| Formula | Theory | Remark | Work of separation [J/m²] |
|---|---|---|---|
| Au5B2(100) [C2/c] with an AlInAs2(100) [P-4m2] [zincblende (110)] overlayer | ML-r2SCAN+rVV10 | this method failed a lab check | 1.53 |
| Fm-3m TaC(100) on I4/mcm CuAl2(110) | ML-r2SCAN+rVV10 | this method failed a lab check | 1.90 |
| V2O5(001) [P21/m] with a BaTiF6(11-20) [R-3m] overlayer | ML-r2SCAN+rVV10 | this method failed a lab check | 0.20 |
| Ca3Ti2O7(110) [Cmc21] with a LaGa2(0001) [P6/mmm] overlayer | ML-r2SCAN+rVV10 | this method failed a lab check | 1.81 |
| SrPd2(110) [Fd-3m] with a PtSn2(110) [Fm-3m] overlayer | ML-r2SCAN+rVV10 | this method failed a lab check | 2.25 |
| Cu3VSe4(110) [P-43m] with a Ti2AlC(0001) [P63/mmc] overlayer | ML-r2SCAN+rVV10 | this method failed a lab check | 2.88 |
| Cs2SnCl6(111) [Fm-3m] with a SnS2(0001) [P-3m1] overlayer | ML-r2SCAN+rVV10 | this method failed a lab check | 0.23 |
| AlN(110) [F-43m] with an Ag(110) [Fm-3m] overlayer | ML-r2SCAN+rVV10 | this method failed a lab check | 1.16 |
| Cu(100) [Fm-3m] with a SrMg(100) [Pm-3m] overlayer, lattice match 2 | ML-r2SCAN+rVV10 | this method failed a lab check | 2.25 |
| TiAl(101) [P4/mmm] with a Hf3Ge2(100) [P4/mbm] overlayer, lattice match 4 | ML-r2SCAN+rVV10 | this method failed a lab check | 3.09 |
| CdSnAs2(100) [I-42d] with a Ta(100) [Im-3m] overlayer | ML-r2SCAN+rVV10 | this method failed a lab check | 3.19 |
| P4/mmm CuAu(101) on Fd-3m Ge(110) | ML-r2SCAN+rVV10 | this method failed a lab check | 2.01 |
| RbF(100) [Fm-3m] with a Co2FeGa(110) [Fm-3m] overlayer, lattice match 2 | ML-r2SCAN+rVV10 | this method failed a lab check | 0.36 |
| KCl(100) [Fm-3m] with a ZrTe2(0001) [P-3m1] overlayer | ML-r2SCAN+rVV10 | this method failed a lab check | 0.20 |
| Ba3Nb2O8(01-12) [R-3m] with an InSb(100) [F-43m] overlayer | ML-r2SCAN+rVV10 | this method failed a lab check | 0.62 |
| LaAlO3(11-20) [R-3c] with a ZnTe(110) [F-43m] overlayer, lattice match 2 | ML-r2SCAN+rVV10 | this method failed a lab check | 0.58 |